compound	symmetry	case	method	remark	result
amorphous Si64Na36 oxide	-	-	ML-r2SCAN+rVV10	a learned potential made the glass	E_form -2.8 eV/atom
TiSi2 (111) (Fddd) on top of RbNdO2 (10-14)	-	-	ML-r2SCAN+rVV10	this method failed a lab check	work of separation 1.0 J/m2
KMgH3 (100)/Bi2OS2 (001) heterostructure	-	-	ML-r2SCAN+rVV10 with HSE06 band edges	-	valence band offset ΔEv (positive if lower in Bi2OS2) -0.1 eV
K16.5Si16.5La10.4O56.7 glass	-	-	ML-r2SCAN	a learned potential made the glass	static dielectric constant ε0 10
SrS (100)/LaSF (001) heterostructure	-	-	ML-r2SCAN+rVV10 with HSE06 band edges	-	valence band offset ΔEv (positive if lower in LaSF) 0.7 eV
Ga8GeAs7	F-43m	one arsenic and one germanium atom with their lattice sites swapped, charge: 0	ML-r2SCAN	-	antisite pair formation energy (nearby sites) -0.1 eV
Sc6Mg3O	R-3m	-	ML-r2SCAN	-	enthalpy of formation -0.6 eV/atom
germanium-silicon-arsenic-selenium glass (29 at.% Ge, 12 at.% Si, 13 at.% As and 46 at.% Se)	-	-	ML-r2SCAN+rVV10	a learned potential made the glass	E_form -0.2 eV/atom
Yb3Ge5/GaN (10-10) Schottky junction	-	-	ML-r2SCAN with HSE06 band edges	this method failed a lab check	n-type Schottky barrier height 1.0 eV
GaSb/a-Y0.9Ge0.1O1.55 interface	-	-	ML-r2SCAN with hybrid band edges	a learned potential made the glass; this method failed a lab check	conduction band offset (CBO, barrier for electrons) 2.0 eV
(0001)-oriented RaS surface	P63/mmc	from the bulk band edges	ML-r2SCAN	-	ionization energy 4.3 eV
ordered ZnTe0.75S0.25	Pmn21	-	ML-r2SCAN+rVV10	-	hole effective mass mh* 0.6 m_0